Surrogate-model predictions

β-Ga₂O₃, phosphorus hopping between interstitial positions, charge state -1 / ML-HSE06 / migration barrier: 0.91 eV
corundum (Al₂O₃), (Niᵢ–Crᵢ) defect complex / ML-HSE06 (remark: shallow levels aren't counted) / transition level above valence band (-1/-2): 7.92 eV
bixbyite Y₂O₃, diffusion of yttrium-site niobium via yttrium vacancies, charge state -1 / surrogate r2SCAN / migration barrier: 3.35 eV
diamond cubic Si (Fd-3m), Ag on Si's site next to interstitial vanadium (V, which isn't a vacancy) / surrogate HSE06 (remark: shallow levels aren't counted) / transition level above valence band (0/-1): 0.92 eV
rhombohedral perovskite LaAlO₃, (N_O–Cd_Al) defect complex / surrogate HSE06 (remark: shallow levels aren't counted) / transition level above valence band (+3/+2): 0.81 eV
SiC (P63mc), W migration by the interstitial mechanism, 4H, charge +1 / estimated HSE06 / migration barrier: 2.23 eV
molybdenite (MoS₂) (No. 194), (Re_Mo–Hf_Mo) defect complex / surrogate HSE06 (remark: shallow levels aren't counted) / transition level above valence band (0/-1): 0.2 eV
ZrO2 (P21/c), Se migration by the vacancy mechanism, monoclinic, on O's site, paired with a vacancy of O, charge +2 / estimated r2SCAN / migration barrier: 2.49 eV
wurtzite AlN (No. 186), (Si_N–Nb_Al) defect complex / ML-HSE06 / binding energy (positive if they attract) (Nb_Al(+2) + Si_N(+1) → Nb_Al–Si_N(+3)): -0.31 eV
alpha-quartz GeO₂, (Beᵢ–V_O) defect complex / surrogate HSE06 (remark: shallow levels aren't counted) / transition level below conduction band (+2/0): 1.12 eV
zinc-blende CdTe, antimony hopping between interstitial positions, charge state 0 / ML-predicted HSE06 / migration barrier: 0.56 eV
monoclinic HfO₂, (Mnᵢ–V_Hf) defect complex / ML-estimated HSE06 (remark: shallow levels aren't counted) / transition level above valence band (-1/-2): 2.96 eV
InGaZnO4 (P2/m), Lu on Zn's site next to a vacancy of O, an ordered alloy / ML-HSE06 / binding energy (positive if they attract) (between neutral defects): -0.11 eV
ordered Hf₀.₅Zr₀.₅O₂ (No. 7), (Naᵢ–Ti_Zr) defect complex, alloy with ordered site occupancy / ML-estimated HSE06 / binding energy (positive if they attract) (Ti_Zr(0) + Na_i(+1) → Ti_Zr–Na_i(+1)): 0.32 eV
wurtzite GaN, bismuth hopping between interstitial positions, charge state +1 / ML-estimated r2SCAN / migration barrier: 1.4 eV
α-quartz SiO₂ (No. 154), (Oᵢ–F_O) defect complex / estimated HSE06 (remark: shallow levels aren't counted) / transition level above valence band (0/-1): 2.4 eV
Si2N2O (Cmc21), Hf on Si's site next to I on N's site / ML-estimated HSE06 (remark: shallow levels aren't counted) / transition level above valence band (0/-2): 5.65 eV
zinc-blende AlAs (F-43m), interstitial Cl next to interstitial Li / surrogate HSE06 / binding energy (positive if they attract) (Cl_i(-1) + Li_i(+1) → Cl_i–Li_i(0)): 0.75 eV
zinc-blende InP, (Oᵢ–F_P) defect complex / ML-predicted HSE06 / binding energy (positive if they attract) (F_P(+2) + O_i(0) → F_P–O_i(+2)): 0.68 eV
zinc-blende BN, copper hopping between interstitial positions, charge state 0 / ML-estimated r2SCAN / migration barrier: 0.61 eV
fluorite CaF₂, (S_F–P_Ca) defect complex / ML-predicted HSE06 (remark: shallow levels aren't counted) / transition level above valence band (+4/+2): 2.28 eV
BAs (F-43m), Sb migration by the interstitial mechanism, zinc-blende, charge 0 / ML-r2SCAN / migration barrier: 1.66 eV
rutile SnO₂, (Hᵢ–Crᵢ) defect complex / ML-estimated HSE06 / binding energy (positive if they attract) (Cr_i(0) + H_i(+1) → Cr_i–H_i(+1)): 0.54 eV
diamond-cubic Ge (Fd-3m), O on Ge's site next to O on Ge's site / ML-HSE06 / binding energy (positive if they attract) (between neutral defects): 2.57 eV